Machine-learning estimates, not calculations

ML-HSE06 predicts that Ge on Ga's site next to Sc on Ga's site in zinc-blende GaAs in F-43m has a pair binding energy (isolated defects minus complex) for Ge_{Ga}[1+] + Sc_{Ga}[0] -> (Ge_{Ga}–Sc_{Ga})[1+] of 0.01 eV. ML-HSE06 predicts that the copper-zinc pair (Cu_{i}–Zn_{i}) in ZnO has a pair binding energy (isolated defects minus complex) for neutral pair from neutral constituents of -0.19 eV. estimated HSE06 gives interstitial Co next to interstitial Fe in zinc-blende GaSb in F-43m a pair binding energy (isolated defects minus complex) for Co_{i}[1+] + Fe_{i}[1+] -> (Co_{i}–Fe_{i})[2+] of -0.06 eV. ML-estimated HSE06 predicts that the tellurium-vacancy pair (Te_{Si}–V_{C}) in 4H-SiC has a pair binding energy (isolated defects minus complex) for Te_{Si}[0] + V_{C}[1-] -> (Te_{Si}–V_{C})[1-] of 4.21 eV. ML-HSE06 predicts that the hafnium-titanium pair (Hf_{In}–Ti_{In}) in InGaZnO4 in P2/m, No. 10 (chemically ordered alloy) has a pair binding energy (isolated defects minus complex) for Hf_{In}[1+] + Ti_{In}[1+] -> (Hf_{In}–Ti_{In})[2+] of -0.12 eV. ML-HSE06 predicts that the carbon-germanium pair (C_{Si}–Ge_{i}) in zincblende SiGe (chemically ordered alloy) has a pair binding energy (isolated defects minus complex) for C_{Si}[0] + Ge_{i}[0] -> (C_{Si}–Ge_{i})[0] of 1.02 eV. ML-HSE06 predicts that Si on Y's site next to interstitial Mn in cubic Y2O3 in Ia-3 has a pair binding energy (isolated defects minus complex) for E_F at the CBM of 1.35 eV. surrogate HSE06 gives the antimony-lithium pair (Sb_{Ge}–Li_{i}) in alpha-quartz GeO2 a pair binding energy (isolated defects minus complex) for neutral pair from neutral constituents of 2.24 eV. estimated HSE06 gives the boron-nitrogen pair (B_{Zr}–N_{O}) in monoclinic ZrO2 a pair binding energy (isolated defects minus complex) for E_F at midgap of 0.1 eV. ML-estimated HSE06 predicts that the iron-nitrogen pair (Fe_{i}–N_{i}) in Ge has a pair binding energy (isolated defects minus complex) for neutral pair from neutral constituents of 1.15 eV. ML-predicted HSE06 predicts that P on Si's site next to interstitial vanadium (V, which isn't a vacancy) in diamond cubic Si in Fd-3m has a pair binding energy (isolated defects minus complex) for neutral pair from neutral constituents of 0.51 eV. ML-estimated HSE06 predicts that P on N's site next to P on N's site in h-BN in P63/mmc has a pair binding energy (isolated defects minus complex) for P_{N}[1+] + P_{N}[1+] -> (P_{N}–P_{N})[2+] of 1.06 eV. estimated HSE06 predicts that the beryllium-oxygen pair (Be_{Al}–O_{i}) in α-Al2O3 in R-3c, No. 167 has a pair binding energy (isolated defects minus complex) for Be_{Al}[1+] + O_{i}[1+] -> (Be_{Al}–O_{i})[2+] of 1.21 eV. ML-predicted HSE06 predicts that the beryllium-cobalt pair (Be_{Ga}–Co_{i}) in GaN has a pair binding energy (isolated defects minus complex) for E_F at midgap of 1.62 eV. estimated HSE06 gives the copper-titanium pair (Cu_{Hf}–Ti_{Hf}) in monoclinic HfO2 a pair binding energy (isolated defects minus complex) for Cu_{Hf}[3-] + Ti_{Hf}[0] -> (Cu_{Hf}–Ti_{Hf})[3-] of 0.44 eV. estimated HSE06 gives the manganese-zirconium pair (Mn_{Sc}–Zr_{Sc}) in cubic Sc2O3 a pair binding energy (isolated defects minus complex) for neutral pair from neutral constituents of 2.75 eV. ML-HSE06 gives the lithium-rhenium pair (Li_{Si}–Re_{Si}) in α-quartz SiO2 in P3221, No. 154 a pair binding energy (isolated defects minus complex) for Li_{Si}[3-] + Re_{Si}[1+] -> (Li_{Si}–Re_{Si})[2-] of 3.35 eV. ML-estimated HSE06 predicts that the lanthanum-nitrogen pair (La_{Ga}–N_{O}) in monoclinic Ga2O3 has a pair binding energy (isolated defects minus complex) for Fermi level at the host's own trapped hole's level of -0.62 eV. surrogate HSE06 gives the germanium-scandium pair (Ge_{Si}–Sc_{Si}) in beta-Si3N4 a pair binding energy (isolated defects minus complex) for Ge_{Si}[2-] + Sc_{Si}[1-] -> (Ge_{Si}–Sc_{Si})[3-] of -0.68 eV. ML-HSE06 predicts that the antimony-zinc pair (Sb_{Mg}–Zn_{Mg}) in MgO has a pair binding energy (isolated defects minus complex) for E_F at midgap of 0.23 eV. surrogate HSE06 predicts that the lutetium-titanium pair (Lu_{C}–Ti_{C}) in C in Fd-3m, No. 227 has a pair binding energy (isolated defects minus complex) for neutral pair from neutral constituents of 2.5 eV. surrogate HSE06 gives the calcium-gallium pair (Ca_{In}–Ga_{In}) in bixbyite In2O3 a pair binding energy (isolated defects minus complex) for Ca_{In}[1+] + Ga_{In}[0] -> (Ca_{In}–Ga_{In})[1+] of 0.43 eV. surrogate HSE06 predicts that the silicon-oxygen pair (Si_{Hf}–O_{i}) in HfZrO4 in Pc, No. 7 (chemically ordered alloy) has a pair binding energy (isolated defects minus complex) for Si_{Hf}[0] + O_{i}[2+] -> (Si_{Hf}–O_{i})[2+] of 1.25 eV. ML-estimated HSE06 gives B on Hf's site next to Zr on Hf's site in HfSiO4 in I41/amd a pair binding energy (isolated defects minus complex) for B_{Hf}[0] + Zr_{Hf}[0] -> (B_{Hf}–Zr_{Hf})[0] of 0.1 eV.